crystal; symmetry; method; strongest infrared line's intensity [km/mol]
BaZn3S4; Cmcm; ML-r2SCAN+rVV10 and r2SCAN; 539
trigonal Ga₆Mn₃La₅O₁₅; No. 150; ML-r2SCAN+U and PBEsol+U; 3301
trigonal W₂SeS₃; No. 156; ML-r2SCAN+rVV10 and r2SCAN; 22
orthorhombic LaLu₇O₁₂; No. 24; ML-r2SCAN; 2250
cubic SiSn₃Se₄O₄; No. 225; ML-r2SCAN+rVV10 and r2SCAN; 4864
SmCoF6; P-1; ML-r2SCAN+U and HSE06; 620
rhombohedral IrS₆Br₃; No. 167; ML-r2SCAN+rVV10 and r2SCAN; 274
rhombohedral BiSr₃InO₆; No. 167; ML-r2SCAN; 1928
monoclinic AlCdCuS₃; No. 8; ML-r2SCAN; 461
monoclinic CsNpO₁₁N₃; No. 15; ML-r2SCAN and HSE06; 1984
SrZnSnF6; P21; ML-r2SCAN; 343
Ca4MoSe3O12; Pn-3; ML-r2SCAN; 3315